Estimates from a network trained on simulations for materials that may not exist (not simulated directly).

formula; space group; functional; WF [eV]
orthorhombic GaSi2Ni2Pt6(0 0 1) surface; Fmmm; ML-DFT (r2SCAN); 4.81